Q: What does ML-DFT-HSE06 give for CsRb$_{2}$AuPb$_{2}$Sn$_{2}$ in Pmmn, orthorhombic?
A: The predicted band gap is 1.1 eV.

Task: estimate the ML-DFT-HSE06 result for Ti$_{3}$SiSn$_{2}$Pd$_{2}$O$_{12}$ in P-1, triclinic.
Answer: predicted band gap 1.8 eV

Q: What does ML-DFT-HSE06 give for Ag$_{2}$HgSnTeSe$_{3}$ in Cm, monoclinic?
A: The predicted band gap is 0.3 eV.

Task: estimate the ML-DFT-HSE06 result for Ca2CrTaO6 in I-42d.
Answer: predicted band gap 3.9 eV

Task: estimate the ML-DFT-HSE06 result for CsAlBr$_{4}$ (cesium aluminum bromide) in Pnma, orthorhombic.
Answer: predicted band gap 5.7 eV

Q: What does ML-DFT-HSE06 give for Rb$_{2}$Mg$_{8}$Ti$_{6}$W$_{4}$O$_{33}$ in R-3, rhombohedral?
A: The predicted band gap is 4.6 eV.

Task: estimate the ML-G0W0 with spin-orbit coupling result for Rb$_{2}$Mg$_{2}$Zn$_{2}$In$_{2}$Ga$_{2}$S$_{11}$ in P-1, triclinic.
Answer: predicted band gap 3.9 eV

Task: estimate the ML-DFT-HSE06 result for SrCaY2S4 in P2/m.
Answer: predicted band gap 0.0 eV

Q: What does ML-DFT-HSE06 give for Fe4TeSe2S in P-4m2?
A: The predicted band gap is 1.5 eV.

Q: What does ML-G0W0 with spin-orbit coupling give for Be7AlZn23CuS32 in P1?
A: The predicted band gap is 3.4 eV.

Task: estimate the ML-DFT-HSE06 result for Gd$_{2}$H$_{2}$IBrF$_{2}$ in P4mm, tetragonal.
Answer: predicted band gap 4.2 eV

Task: estimate the ML-DFT-HSE06 result for RbKHgCl$_{4}$ in P2$_{1}$/m, monoclinic.
Answer: predicted band gap 4.1 eV

Q: What does ML-HSE06+D3 give for NaTlGe2Te6 in No. 148?
A: The predicted band gap is 0.9 eV.

Task: estimate the ML-DFT-HSE06 result for Ge$_{4}$Te$_{2}$SeS in P2/m, monoclinic.
Answer: predicted band gap 0.2 eV

Q: What does ML-DFT-HSE06 give for NaLiMg14Ti16O48 in R3?
A: The predicted band gap is 1.9 eV.

Q: What does ML-DFT-HSE06 give for ScNiRuGa in F-43m, cubic?
A: The predicted band gap is 0.0 eV.